Machine-learning estimates for possibly hypothetical materials

Within ML-r²SCAN, CaBaBH₇ [P2₁/c, monoclinic] is found to have a formation energy of -0.5 eV per atom.
Within ML-HSE, Zr₂CaSrO₆ [Pmc2₁, orthorhombic] is found to have an estimated band gap of 5.6 eV.